Formula  Symmetry  System  Method  Remark  (+1/0) level relative to the valence band maximum [eV]
calcium telluride  Fm-3m  Se substituting for Ca (Se_Ca)  ML-r2SCAN+rVV10 with HSE06 band edges  further charges may be stable  0.3
Al4Te3S  P63mc  Al on S's site  ML-DD-RSH-CAM  further charges may be stable  0.6
aluminum monosulfide  R-3m  missing S atom (V_S)  ML-DD-RSH-CAM  further charges may be stable  1.0
AgInO2  R-3m  Cl on O's site  ML-DFT-HSE06  further charges may be stable  1.5